Estimates, from a fitted model

Columns: ML-estimated highest optical phonon frequency [cm^-1]; ML-estimated volume per atom [Å³]; ML-estimated elastic modulus [GPa]
Na3Mn4Ge2O12 | 765, 11.43, 118
CdTe2I (No. 14) | 170, 34.8, 26.5
Cs0.85Rb0.15AlI4 | 320, 46.4, 11.0
ZnTb2S4 | 355, 23.7, 76
Bi4Te4I3Cl | 177, 35.9, 27.8
Cs2MgO2 (No. 139) | 520, 22.2, 41.0
Sr2CdMoS6 | 446, 23.6, 53
CuI2 | 184, 32.1, 22.9
Fe2PbO4 | 764, 14.20, 80
AlSCl7 (P21/c) | 564, 28.6, 11.4
Ca3Ta0.05Bi1.01N0.97O0.05 | 338, 23.3, 112
YFe3B4O12 | 1300, 9.82, 167
NaTbNi6O8 | 635, 10.18, 194
Hg3PS4Br | 552, 24.4, 36.4
RbAsGe3O9 | 1014, 14.56, 98
Cs2PtB2 | 1182, 27.5, 35.1
Bi3.79SeS2 | 227, 28.3, 47.8
ZnGeSb2 (No. 122) | 237, 28.1, 72
MgGa8O13 | 768, 10.48, 212
Fe0.28Co0.72As2 | 344, 15.46, 236
Zn(CO)2 | 1935, 12.58, 65
BaFe2NiO5 | 755, 12.95, 128
LiCo0.98Al0.02O2 (No. 166) | 610, 8.13, 233
NaAlH8N4 | 3460, 9.58, 39.4